Formula, Space group, Functional, Result
La8In4PIr7, Immm, ML-r²SCAN, estimated band gap 0.00 eV
Co in hcp Co at 800 K, -, ML-r²SCAN, free energy of segregation to grain boundaries -0.10 eV